Surrogate-model predictions

{"compound": "Pnma Ni2Si(001) on Pm-3m NbIr3(111)", "method": "ML-estimated r2SCAN+rVV10", "work of separation W_sep [J m-2]": 4.55}
{"compound": "FeB-type ZrGe(110)/tetragonal BaWO4(001) stack", "method": "ML-estimated r2SCAN+rVV10", "remark": "this method failed a lab check: work of separation", "work of separation W_sep [J m-2]": 0.78}
{"compound": "tetragonal Pt2Si(101)/cubic Ni3Ge(110) stack", "method": "ML-estimated r2SCAN+rVV10", "work of separation W_sep [J m-2]": 4.08}
{"compound": "ZrN(110)–Y(0001) interface", "method": "ML-estimated r2SCAN+rVV10", "remark": "this method has passed no lab check, and failed one on pairs that react", "work of separation W_sep [J m-2]": 3.47}
{"compound": "orthorhombic Ru5Si3(010)/hexagonal TaSi2(10-10) stack", "method": "ML-estimated r2SCAN+rVV10", "work of separation W_sep [J m-2]": 5.17}
{"compound": "tetragonal MoO2(100)/tetragonal TiAl(101) stack", "method": "ML-estimated r2SCAN+rVV10", "work of separation W_sep [J m-2]": 3.46}
{"compound": "cubic LaH2(111)/hexagonal NiSb(0001) stack", "method": "ML-estimated r2SCAN+rVV10", "work of separation W_sep [J m-2]": 2.83}
{"compound": "hexagonal WC(10-10)/tetragonal MnPd(001) stack", "method": "ML-estimated r2SCAN+rVV10", "work of separation W_sep [J m-2]": 5.11}
{"compound": "hexagonal Mo2GaC(0001)/face-centered cubic Rh(111) stack", "method": "ML-estimated r2SCAN+rVV10", "work of separation W_sep [J m-2]": 5.84}
{"compound": "orthorhombic MoGe2(001)/TiAl3-type NbGa3(112) stack", "method": "ML-estimated r2SCAN+rVV10", "work of separation W_sep [J m-2]": 2.96}
{"compound": "tetragonal BaO2(001)/hexagonal ZnO(10-10) stack", "method": "ML-estimated r2SCAN+rVV10", "work of separation W_sep [J m-2]": 0.76}
{"compound": "P63/mmc Sr(0001) on Fm-3m Al(100)", "method": "ML-estimated r2SCAN+rVV10", "work of separation W_sep [J m-2]": 1.55}
{"compound": "tetragonal NbRu(101)/cubic TiRu(111) stack", "method": "ML-estimated r2SCAN+rVV10", "work of separation W_sep [J m-2]": 4.58}
{"compound": "pyrochlore Bi2Ru2O7(111)/trigonal SrMg2N2(0001) stack", "method": "ML-estimated r2SCAN+rVV10", "remark": "this method failed a lab check: work of separation", "work of separation W_sep [J m-2]": 2.03}
{"compound": "cubic CaF2(110)/cubic MgS(100) stack", "method": "ML-estimated r2SCAN+rVV10", "work of separation W_sep [J m-2]": 0.86}
{"compound": "hexagonal LaCu2(10-11)/cubic ScPt(110) stack", "method": "ML-estimated r2SCAN+rVV10", "work of separation W_sep [J m-2]": 2.16}